Machine-learning estimates, not calculations

compound & space group & case & method & result \\
\hline
HfO2 & Pca21 & Ni_i defect adjacent to Na at an interstitial site & ML-estimated HSE06 & complex binding energy for total charge 0 0.41 eV \\
SiC & P63mc & yttrium migration by the vacancy mechanism, 4H, on C's site, paired with a vacancy of C, charge +3 & surrogate HSE06 & hopping barrier for long-range diffusion 5.27 eV \\